Neural-network predictions for materials that may not exist (not simulated directly).

Formula	Space group	Functional	Remark	Result
a-(TeO2)0.58(SiO2)0.29(TiO2)0.08(BaO)0.05	-	ML-r2SCAN with HSE06's shift	a learned potential made the glass; this method failed a lab check	estimated Tauc optical gap 3.71 eV
Na2Li3In2Hg4	Fd-3m	ML-r2SCAN	-	heat of formation -0.27 eV/atom
Ba3Al2Ga2	#71	ML-r2SCAN	-	electron-phonon resistivity at 300 K 128 uOhm cm
Li14MgNi3N6	P31m	ML-r2SCAN	-	shear modulus 37.8 GPa